Approximate values from a learned model for known or invented materials.

uranium titanium nitride (UTi4N4) (I4/m) | ML-DFT-r2SCAN | ρ(300 K): 44.3 micro-ohm cm
Ni2Ge3 (Pnma) | ML-DFT-r2SCAN | ρ(300 K): 18.7 micro-ohm cm
palladium silicide (Pd2Si) (R-3m) | ML-PBEsol+SOC | ρ(300 K): 8.8 micro-ohm cm
ScCoBi intermetallic (F-43m) | ML-DFT-PBEsol | ρ(300 K): 47 micro-ohm cm